Machine-learning estimates, not calculations

We ran ML-estimated r2SCAN+rVV10 on P4/mmm MnAl(001) on Pm-3m Ti3AlC(111) and found that its work of separation is 4.1 J/m².
We ran ML-estimated r2SCAN+rVV10 on Fd-3m LuIr2(111) on Fd-3m LaRu2(111) and found that its work of separation is 4.04 J/m².
We ran ML-estimated r2SCAN+rVV10 on Mg$_{3}$NF$_{3}$ (100) [Pm$\bar{3}$m]/TaRuSb (100) [F$\bar{4}$3m] and found that its work of separation is 1.5 J/m².
We ran ML-estimated r2SCAN+rVV10 on I4/mcm Hf2Ge(211) on I4/mcm TiSb2(101) and found that its work of separation is 2.65 J/m².
When SmRh (110) [Pm$\bar{3}$m]/Hf$_{2}$Si (211) [I4/mcm] is calculated with ML-estimated r2SCAN+rVV10, the work of separation is 3.12 J/m².
When Al (100) [Fm$\bar{3}$m]/MgMoN$_{2}$ (10$\bar{1}$2) [P6$_{3}$/mmc] is calculated with ML-estimated r2SCAN+rVV10 (remark: this method failed a lab check: work of separation), the work of separation is 3.01 J/m².
When Fe (110)/Si-terminated CoSi (111) (FeSi type) is calculated with ML-estimated r2SCAN+rVV10 (remark: this method has passed no lab check, and failed one on pairs that react), the work of separation is 3.66 J/m².
We ran ML-estimated r2SCAN+rVV10 on TaP (101) [I4$_{1}$md]/CdCl$_{2}$ (0001) [R$\bar{3}$m] (remark: this method failed a lab check: work of separation) and found that its work of separation is 0.28 J/m².
When Ir$_{2}$P (100) [Fm$\bar{3}$m]/Ni$_{3}$Sn$_{4}$ (100) [C2/m] is calculated with ML-estimated r2SCAN+rVV10, the work of separation is 4.02 J/m².
When Ac (111) [Fm$\bar{3}$m]/FePt (001) [P4/mmm] is calculated with ML-estimated r2SCAN+rVV10, the work of separation is 3.24 J/m².
When ErMg (110) [Pm$\bar{3}$m]/Pt$_{2}$Ge (10$\bar{1}$0) [P$\bar{6}$2m] is calculated with ML-estimated r2SCAN+rVV10, the work of separation is 3.94 J/m².
When Mo$_{5}$Si$_{3}$ (110) [I4/mcm]/NdHg (110) [Pm$\bar{3}$m] is calculated with ML-estimated r2SCAN+rVV10, the work of separation is 2.56 J/m².
When P63/mmc Cd(0001) on Fddd Ag2SeO4(001) is calculated with ML-estimated r2SCAN+rVV10 (remark: this method failed a lab check: work of separation), the work of separation is 0.86 J/m².
We ran ML-estimated r2SCAN+rVV10 on Im-3m Mo(110) on P63/mmc Ti2GaC(10-10) and found that its work of separation is 3.09 J/m².
We ran ML-estimated r2SCAN+rVV10 on Be$_{2}$C (111) [Fm$\bar{3}$m]/Cu$_{2}$O (111) [Pn$\bar{3}$m] and found that its work of separation is 1.87 J/m².
When Cr$_{3}$Si (111) [Pm$\bar{3}$n]/BaS (100) [Fm$\bar{3}$m] is calculated with ML-estimated r2SCAN+rVV10 (remark: this method failed a lab check: work of separation), the work of separation is 1.37 J/m².
When P63/mmc Os(10-11) on P6/mmm BaAg5(11-21) is calculated with ML-estimated r2SCAN+rVV10, the work of separation is 2.93 J/m².
When HfSi$_{2}$ (010) [Cmcm]/Ta$_{2}$C (0001) [P$\bar{3}$m1] is calculated with ML-estimated r2SCAN+rVV10, the work of separation is 5.16 J/m².
We ran ML-estimated r2SCAN+rVV10 on Al (100) [Fm$\bar{3}$m]/Sr$_{4}$As$_{2}$O (101) [I4/mmm] (remark: this method failed a lab check: work of separation) and found that its work of separation is 0.96 J/m².
When CuAu$_{3}$ (110) [Pm$\bar{3}$m]/TaN (10$\bar{1}$1) [P$\bar{6}$m2] is calculated with ML-estimated r2SCAN+rVV10, the work of separation is 3.5 J/m².
When P4/nmm ZrSiSe(001) on P4/nmm PrOCl(001) is calculated with ML-estimated r2SCAN+rVV10 (remark: this method failed a lab check: work of separation), the work of separation is 0.25 J/m².
When Zn (0001)/ThO$_{2}$ (111) (fluorite type) is calculated with ML-estimated r2SCAN+rVV10 (remark: this method failed a lab check: a work of adhesion's change between two substrates), the work of separation is 0.6 J/m².
When CoAl (100) [Pm$\bar{3}$m]/CoGe (001) [C2/m] is calculated with ML-estimated r2SCAN+rVV10, the work of separation is 5.09 J/m².
We ran ML-estimated r2SCAN+rVV10 on HfGe$_{2}$ (021) [Cmcm]/Pd (110) [Fm$\bar{3}$m] and found that its work of separation is 3.97 J/m².
We ran ML-estimated r2SCAN+rVV10 on HfC (100) [Fm$\bar{3}$m]/Li$_{2}$PdO$_{2}$ (011) [Immm] (remark: this method failed a lab check: work of separation) and found that its work of separation is 0.74 J/m².
We ran ML-estimated r2SCAN+rVV10 on Nb$_{2}$Se$_{3}$ (10$\bar{1}$) [P2$_{1}$/m]/NaCl (110) [Fm$\bar{3}$m] (remark: this method failed a lab check: work of separation) and found that its work of separation is 0.31 J/m².
We ran ML-estimated r2SCAN+rVV10 on Pm-3m SmRh(100) on Pm-3m VIr3(100) and found that its work of separation is 5.14 J/m².
We ran ML-estimated r2SCAN+rVV10 on NiSi (001) [Pnma]/Co$_{2}$Si (001) [Pnma] and found that its work of separation is 3.93 J/m².
When Ni$_{3}$N (10$\bar{1}$1) [P6$_{3}$22]/Te$_{2}$SO$_{7}$ (110) [Pmn2$_{1}$] is calculated with ML-estimated r2SCAN+rVV10 (remark: this method failed a lab check: work of separation), the work of separation is 1.73 J/m².
We ran ML-estimated r2SCAN+rVV10 on Pnma TiSi(001) on I4/mmm TaNi2(112) and found that its work of separation is 4.15 J/m².
We ran ML-estimated r2SCAN+rVV10 on Ce (001)/TiAl-terminated Ti$_{3}$AlN (111) (antiperovskite type) (remark: this method has passed no lab check, and failed one on pairs that react) and found that its work of separation is 2.82 J/m².
We ran ML-estimated r2SCAN+rVV10 on P63/mmc Co(10-10) on Fm-3m ErSb(100) and found that its work of separation is 2.31 J/m².